# Learned estimates of DFT results for known or invented materials

[ML-r2SCAN+rVV10] Si–Zr–Mg–B–O–N glass (33.7 at.% Si, 3.4 at.% Zr, 2.9 at.% Mg, 2.1 at.% B, 13.3 at.% O and 44.6 at.% N) (remark: a learned potential made the glass): elastic modulus = 196 GPa
[ML-r2SCAN+rVV10] orthorhombic ordered Rb0.25K0.75Te [No. 25], neutral K-site vacancy, K-rich limit: formation energy E_f = 3.04 eV
[ML-r2SCAN+rVV10] rhombohedral bismuth [No. 166], dilute-limit Ti incorporation: solution energy relative to the elemental solute = 1.36 eV
[ML-r2SCAN+rVV10] ML bismuth oxychloride on a tantalum nitride (100) electrode: rigid work of separation = 1.20 J m⁻²
[ML-DFT-r2SCAN] Sr3La22Ag14Pt2Rh28 [C2/m]: modulus of rigidity (G) = 25.8 GPa
[ML-DFT-r2SCAN] rhombohedral Sr6SbO4(AsO4)3 [No. 160]: enthalpy of formation = -2.46 eV per atom
[ML-r2SCAN+rVV10] CaAl4ZnI16 [P2221]: me* = 1.33 m₀
[ML-DFT-r2SCAN] cubic copper tantalum telluride [No. 215], for T = 300 K: lattice thermal conductivity without isotope scattering = 4.9 W m-1 K-1
[an ML model of a dielectric-dependent hybrid+SOC] junction between barium zirconate and lead hafnate on SrZr0.25Ti0.75O3(001) (remark: this method failed a lab check): conduction band offset Ec(second layer) − Ec(first layer) = -0.93 eV
[ML-DFT-r2SCAN] monoclinic Zr5V2SnPd2Ru4 [No. 6], (100) surface: surface energy γ = 1.88 J m⁻²
[ML-DFT-r2SCAN] hexagonal hafnium [No. 194], dilute-limit V incorporation: solution energy relative to the elemental solute = 0.61 eV
[ML-r2SCAN+U] monoclinic CaLaFeWO6 [No. 4] (remark: without LO-TO splitting): ω_max(Γ) = 775 cm-1